| crystal | space group | method | remark | result |
|---|---|---|---|---|
| triclinic gold niobium fluoride (AuNbF6) | P-1, No. 2 | ML-r2SCAN+U and HSE06 | - | static relative permittivity 6.6 |
| interface between Ti3Sb and GaSb (110) | - | ML-r2SCAN with HSE06 band edges | this method failed a lab check | Schottky barrier height for electrons 0.34 eV |